{"formula": "InPt3Mg2Ca3", "sg": "Amm2, No. 38", "xc": "ML-r2SCAN", "unscreened plasma frequency [eV]": 3.9}
{"formula": "Ru6Hg7NbTi26", "sg": "Pm-3n, No. 223", "xc": "ML-r2SCAN", "unscreened plasma frequency [eV]": 1.9}
{"formula": "Hf2GaN2", "sg": "Pnma", "xc": "ML-r2SCAN", "unscreened plasma frequency [eV]": 3.8}
{"formula": "BaScPd4", "sg": "F-43m", "xc": "ML-r2SCAN", "unscreened plasma frequency [eV]": 3.5}
{"formula": "Bi2TaMg", "sg": "Pmm2, No. 25", "xc": "ML-r2SCAN", "unscreened plasma frequency [eV]": 4.1}
{"formula": "Hf6Te3As6SeS2", "sg": "Cmmm, No. 65", "xc": "ML-r2SCAN+rVV10", "unscreened plasma frequency [eV]": 2.7}
{"formula": "Ni12Fe3W", "sg": "P4/mmm, No. 123", "xc": "ML-r2SCAN", "unscreened plasma frequency [eV]": 2.7}
{"formula": "AgCuSrSi2", "sg": "I-4m2, No. 119", "xc": "ML-r2SCAN", "unscreened plasma frequency [eV]": 5.6}
{"formula": "In2ZnAuLa", "sg": "I-4m2, No. 119", "xc": "ML-r2SCAN", "unscreened plasma frequency [eV]": 5.2}
{"formula": "Pd2Zr2Sc", "sg": "I4/mmm, No. 139", "xc": "ML-r2SCAN", "unscreened plasma frequency [eV]": 4.1}
{"formula": "Pd6La2B", "sg": "P-3m1, No. 164", "xc": "ML-r2SCAN", "unscreened plasma frequency [eV]": 3.6}
{"formula": "SnZrScC", "sg": "P-3m1, No. 164", "xc": "ML-r2SCAN", "unscreened plasma frequency [eV]": 3.8}
{"formula": "Ba2Ca2Sb", "sg": "P-6m2, No. 187", "xc": "ML-r2SCAN+rVV10", "unscreened plasma frequency [eV]": 1.1}
{"formula": "Ba6Si2IrO4", "sg": "P-6m2", "xc": "ML-r2SCAN+rVV10", "unscreened plasma frequency [eV]": 1.8}
{"formula": "Al5Sn2Y", "sg": "I4/mmm, No. 139", "xc": "ML-r2SCAN", "unscreened plasma frequency [eV]": 6.7}
{"formula": "B6ZnGa", "sg": "Amm2, No. 38", "xc": "ML-r2SCAN", "unscreened plasma frequency [eV]": 3.9}
{"formula": "ZrY2Ge7Cu2", "sg": "R-3m, No. 166", "xc": "ML-r2SCAN", "unscreened plasma frequency [eV]": 3.9}
{"formula": "Ba3SrSn3SbRu2", "sg": "Cmc21", "xc": "ML-r2SCAN", "unscreened plasma frequency [eV]": 1.8}
{"formula": "Pt2PTe6", "sg": "P42/mnm, No. 136", "xc": "ML-r2SCAN", "unscreened plasma frequency [eV]": 3.7}
{"formula": "Al2ZnIr3", "sg": "P4/mmm, No. 123", "xc": "ML-r2SCAN", "unscreened plasma frequency [eV]": 5.9}
{"formula": "ZnPtLaGe2", "sg": "P4/nmm, No. 129", "xc": "ML-r2SCAN", "unscreened plasma frequency [eV]": 4.4}
{"formula": "GaScY2", "sg": "P4/mmm, No. 123", "xc": "ML-r2SCAN", "r2SCAN plasma frequency [eV]": 2.6}
{"formula": "Pd2ZrLi2", "sg": "P4/mbm, No. 127", "xc": "ML-r2SCAN", "unscreened plasma frequency [eV]": 3.5}
{"formula": "Sc3Te4", "sg": "I4/mmm, No. 139", "xc": "ML-r2SCAN", "unscreened plasma frequency [eV]": 3.0}